Estimates, from a fitted model

# ML-estimated fundamental gap [eV]; ML-estimated temperature of fusion [K]; ML-estimated electronic dielectric constant; ML-estimated Debye θ [K]
ordered FeTe0.5S0.5: 0.69, 1300, 11.2, 232
Gd0.25Y0.75TiO3: 1.2, 2300, 4.45, 519
Ba0.7Ca0.3B6: 2.0, 2600, 7.8, 803
Rb2SnI0.53Br5.47: 2.3, 770, 3.36, 124
Zr0.25Sn0.75S2: 1.8, 1200, 7.2, 252
CrBr6: 1.2, 420, 5.5, 120
Na2ZnSiPbS5: 2.6, 1000, 5.4, 242
ScCdPSe4: 1.8, 1200, 7.5, 203